ML-r²SCAN with HSE06's shift gives Ge$_{31}$Te$_{48}$S$_{21}$ glass (remark: a learned potential made the glass; this method failed a lab check) a predicted Tauc optical gap of 0.7 eV. ML-r²SCAN+rVV10 predicts that a Th$_{3}$P$_{4}$(110) (I$\bar{4}$3d)/SrO$_{2}$(001) (I4/mmm) stack (remark: this method failed a lab check) has a W$_{sep}$ of 3.0 J m-2.